| Compound | Space group | System | Method | Remark | Result |
|---|---|---|---|---|---|
| Sn₇Ni₂Gd₂La | Cmmm | - | ML-r2SCAN | - | elastic shear modulus 41 GPa |
| Si0.09375Ge0.90625/AlAs on Ge(001) | - | - | ML-HSE06+SOC | this method failed a lab check | valence band step from AlAs to Si₀.₀₉₃₇₅Ge₀.₉₀₆₂₅ 1.2 eV |
| P-4m2 InGaAs₂(100) [zincblende (110)]/Pnma Rb₂ZnCl₄(001) | - | - | ML-r2SCAN+rVV10 with HSE06 band edges | - | valence band step from Rb₂ZnCl₄ to InGaAs₂ 3.4 eV |
| (1 0 2)-oriented Mg₂TeCdS₄ surface | I-42m | from the bulk band edges | ML-r2SCAN | - | ionization potential 5.6 eV |
| melt-quenched amorphous aluminum lanthanum oxide (Al₀.₅₃La₀.₄₇O₁.₅) | - | - | ML-r2SCAN | a learned potential made the glass | predicted Eg including tail states 4.1 eV |
| (1 1 1)-oriented Pt₉CrY₂ surface | P4/mmm | - | ML-r2SCAN | - | surface energy per unit area 1.9 J/m² |
| YSb on c-BN(110) | - | - | ML-r2SCAN with HSE06 band edges | this method failed a lab check | barrier height ΦBn 2.5 eV |
| amorphous In54Mo19Ti17Ga10 oxide | - | - | ML-r2SCAN+rVV10 | a learned potential made the glass | ρ 6.1 g/cm³ |
| CrP3O9 | P312 | - | ML-r2SCAN | without LO-TO splitting | ω_max(Γ) 1314 cm⁻¹ |
| NaOH·H₂O | C2/m | - | ML-r2SCAN | - | static εr 5.1 |
| YTaS | Pmm2 | - | ML-r2SCAN | - | unscreened plasma frequency 2.8 eV |
| PdCa | Cmcm | - | ML-r2SCAN | - | electrical resistivity at 300 K 14 uOhm cm |
| zirconyl fluoride | Pnna | - | ML-r2SCAN | - | predicted Eg 5.1 eV |
| In₇CaH₂₁SO₂₄ | Cc | - | ML-r2SCAN | - | hole mass 14 m_0 |
| RhAlI₅Br | Pm | - | ML-r2SCAN+rVV10 | - | hole mass 1.8 m_0 |
| Be₂MgTe₃ | Cmc2₁ | Te vacancy diffusion, ion charge: -2, path: the easiest | ML-HSE06 on a learned potential's paths | - | migration energy barrier 1.4 eV |
| (10-10)-oriented Zn₁₆AlY₃Ba₄ surface | P3 | - | ML-r2SCAN | - | E_vac − EF 2.7 eV |
| melt-quenched amorphous Ge–Si–P–Se (13 at.% Ge, 21 at.% Si, 3 at.% P and 63 at.% Se) | - | - | ML-r2SCAN+rVV10 | a learned potential made the glass | E_form -0.3 eV per atom |
| Ba3Sc6GeO14 | I-4m2 | - | ML-r2SCAN | - | static εr 19 |
| interface of GaSb₀.₈₇₅As₀.₁₂₅ with GaSb on In₀.₀₄₅Ga₀.₉₅₅As(110) | - | - | ML-HSE06+SOC | this method failed a lab check | conduction band step from GaAs₀.₁₂₅Sb₀.₈₇₅ to GaSb 0.1 eV |
| MgPd₂SiS₄ | Pmn2₁ | Pd hopping between interstitial positions, ion charge: 1, path: the easiest | ML-r2SCAN on a learned potential's paths | - | migration energy barrier 0.4 eV |
| Fm-3m Au(110) on P63mc AlN(11-20) | - | - | ML-r2SCAN+rVV10 | this method failed a lab check | ideal work of separation 1.4 J/m² |
| CdMg₂Sb₂ | P3m1 | substitutional W impurity at the Sb site | ML-HSE06 | further charges may be stable | (0/−) acceptor level above the valence band 0.1 eV |
| Pca2₁ ZrO₂(100)/Cmcm InPO₄(001) | - | - | ML-r2SCAN+rVV10 with HSE06 band edges | - | valence band step from InPO₄ to ZrO₂ -0.6 eV |
| Si(111)–ScB₁₂ interface, with As segregation | - | - | ML-r2SCAN with HSE06 band edges | this method failed a lab check | barrier height ΦBn 0.3 eV |
| Cs2CeBr4I2 | C2/m | - | ML-HSE06 | - | predicted Eg 2.2 eV |
| CdZn₂BeMg₃Se₇ | I-42m | - | ML-r2SCAN+rVV10 | - | predicted Eg 2.4 eV |
| amorphous Ti59W29B12 | - | - | ML-r2SCAN | a learned potential made the glass | ρ 8.9 g/cm³ |
| Pt₇SnGa₁₄Ca₉O₃₉ | C2/m | - | ML-HSE06 | - | electronic contribution to the dielectric constant 4.1 |
| ScCu on CdS(000-1) | - | - | ML-r2SCAN | - | areal energy density of the interface -2.1 J/m² |
| B₁₁C₈N₉O₄ | Cc | - | ML-r2SCAN | - | elastic shear modulus 64 GPa |
| BiNiCe | P-62m | - | ML-r2SCAN | - | unscreened plasma frequency 0.9 eV |